Estimates, from a fitted model

ML-estimated mean atomic volume [Å³ per atom]:
Mo₂Sr₂CO₆ 12.66
Ni₂InDy₄P₄ 19.03
MgBa₂Cl₂O₂ 20.5
Ni₀.₉B₆Pt₀.₁ [R-3m] 7.57
FeNaCs₅SiF₁₃ 18.44
ZnH₅C₅TeBrO₃ 13.61
Y₂LaO₄F 14.76
Ni₉Ti₂Sb₆O₂₂ 12.02
KC₄O₆N₅Li₂ 11.90
Cr₂Ba₂AgF₁₁ [I4/mmm] 14.55
Ho2Sn4Ni3 [P21/c] 19.75
GdBSe₃ 22.6
Pt₃Te₀.₈S₃.₂ 19.09
F₆MnRu 13.66
RbSeO3F 17.87
GeNd₂Zn₅ [Cmcm] 19.73
Rb4Li2CuH6S4O3 17.58
MgPrPO₅ [Pnma] 12.23
AlMgF₅ 11.24
CoTa₁.₀₇Nb₀.₉₃O₆ 11.38
Ba3.6Sr0.4I6O 39.1
H2TbO3 9.49
PbCaCl₆ 28.9
TmNi2Ge2 15.68